Rough figures, taken from calculations and perturbed at random.

The short answer is that the approximate r2SCAN E<sub>rel</sub> (lowest found at r = 4.9 Å, q = -2, zero at the nearest pair) for a N-for-O substitution neighboring a N-for-O substitution (N<sub>O</sub>–N<sub>O</sub>) in hafnon (HfSiO<sub>4</sub>) is about -0.2 eV.
[approximate HSE06+SOC] The conduction band offset (CdS<sub>0.5625</sub>Se<sub>0.0625</sub>Te<sub>0.375</sub> relative to Cd<sub>0.6875</sub>Mg<sub>0.3125</sub>Se) for Cd0.6875Mg0.3125Se/CdS0.5625Se0.0625Te0.375 on Zn0.9375Mg0.0625Te(001) is about -0.11 eV.
With exchange and correlation described by approximate HSE06, the metastable trap depth E<sub>c</sub> − E<sub>t</sub> (0/−1) for C on O's site next to interstitial H in β-Ga2O3 (C2/m) is 1.35 eV.
Approximate r²SCAN+rVV10 with HSE06 band edges predicts the valence band offset (SiH relative to LaOBr) for 1L-LaOBr/1L-SiH (remark: this method failed a lab check: barrier for holes) to be 2.7 eV.
The value we adopt for the approximate r2SCAN trap level E<sub>t</sub> − E<sub>v</sub> (0/−1) of a Si-for-Sc substitution neighboring a Zr-for-Sc substitution (Si<sub>Sc</sub>–Zr<sub>Sc</sub>) in cubic Sc<sub>2</sub>O<sub>3</sub> is about 4.63 eV.
The value we adopt for the approximate r²SCAN with HSE06 band edges Φ<sub>Bp</sub> of the interface between NiB and 4H-SiC (000-1) (remark: this method failed its lab check) is 1.30 eV.
If you need the interface segregation energy E<sub>seg</sub> with respect to bulk Si for a substitutional Bi impurity (Ge or Si site) at the Si<sub>0.75</sub>Ge<sub>0.25</sub>-on-Si(110) interface (2D concentration of 0.6×10¹⁴ atoms per cm²) (remark: the alloy is an ordered stand-in), approximate r2SCAN gives 0.04 eV.
Approximate r2SCAN puts the binding energy E<sub>b</sub> (energy cost of separating the pair) for F<sub>O</sub><sup>•</sup> + N<sub>O</sub><sup>••</sup> -> (F<sub>O</sub>-N<sub>O</sub>)<sup>•••</sup> for a F-for-O substitution neighboring a N-for-O substitution (F<sub>O</sub>–N<sub>O</sub>) in rhombohedral AlLaO<sub>3</sub> (No. 167) (remark: the host may rearrange around F_O–N_O(+3); the host may rearrange around N_O(+2)) at -0.4 eV.
For the metastable trap level E<sub>t</sub> − E<sub>v</sub> (+1/0) for an O vacancy defect (Vac<sub>O</sub>) in α-quartz SiO<sub>2</sub> (No. 154), the approximate HSE06 value is about 1.5 eV.
Turning to a Ca-for-Hf substitution neighboring a H interstitial (Ca<sub>Hf</sub>–H<sub>i</sub>) in monoclinic HfO<sub>2</sub> (No. 14) (remark: the host may rearrange around Ca_Hf–H_i(+2); the host may rearrange around Ca_Hf–H_i(+1)), the approximate HSE06 trap level E<sub>t</sub> − E<sub>v</sub> (+2/+1) amounts to 0.48 eV.
The segregation energy from bulk GaAs for interfacial Sb occupying As or P lattice sites in the In<sub>0.5</sub>Ga<sub>0.5</sub>P/GaAs(001) heterostructure (2D concentration of 1.56×10¹⁴ atoms per cm²), according to approximate HSE06, is about 0.04 eV.
Approximate HSE06 binding energy E<sub>b</sub> (energy cost of separating the pair) for neutral defects for a C-for-O substitution neighboring a Ge-for-In substitution (C<sub>O</sub>–Ge<sub>In</sub>) in bixbyite In<sub>2</sub>O<sub>3</sub>: about 0.96 eV.
Property: valence band offset (Cu<sub>3</sub>VSe<sub>4</sub> relative to CeO<sub>2</sub>); system: cubic CeO<sub>2</sub> (110) covered by sulvanite-type Cu<sub>3</sub>VSe<sub>4</sub> (110); approximate r²SCAN+rVV10 with HSE06 band edges value: about 2.3 eV.
For the E<sub>m</sub> (3D, upper bound) for interstitial Sb diffusion in zircon-type HfSiO<sub>4</sub> (q = +3), the approximate r2SCAN value is about 2.4 eV.
Going by approximate HSE06, the binding energy E<sub>b</sub> (energy cost of separating the pair) for n-type limit, E<sub>F</sub> = E<sub>c</sub> for a P-for-Si substitution neighboring a N vacancy defect (P<sub>Si</sub>–Vac<sub>N</sub>) in beta-Si<sub>3</sub>N<sub>4</sub> (remark: P_Si–v_N can rearrange into a lower defect; some electrons of P_Si(-3) may be the host's own) should be about 0.7 eV.
The binding energy E<sub>b</sub> (energy cost of separating the pair) for neutral defects that approximate HSE06 assigns to a Be-for-Ga substitution neighboring a H interstitial (Be<sub>Ga</sub>–H<sub>i</sub>) in cubic GaAs is 2.2 eV.
According to approximate r²SCAN+rVV10 with HSE06 band edges, the valence band offset (InSe relative to ZnPS<sub>3</sub>) for 1L-ZnPS<sub>3</sub>/1L-InSe (remark: this method failed a lab check: barrier for holes) equals about 0.4 eV.
